Estimates from a network trained on simulations for possibly hypothetical materials (not first-principles results):

Compound & Theory & Remark & Work of separation [J/m²] \\
\hline
Pd(001) on B-ended ScB2(0001) (aluminium diboride structure) & ML-r2SCAN+rVV10 & this method failed a lab check & 4.97 \\